Estimated by a model fitted to DFT

Crystal  Case  Method  Remark  Result
silicon  nearest-neighbor pair of fluorine on the silicon site and bismuth in place of one silicon atom  estimated HSE06  -  binding energy for all-neutral constituents 2.02 eV
alpha-Al2O3  complex of substitutional C on the O site and a single Co interstitial at nearest-neighbour separation  surrogate HSE06  shallow levels aren't counted  +8/+6 ionization level above the VBM 0.63 eV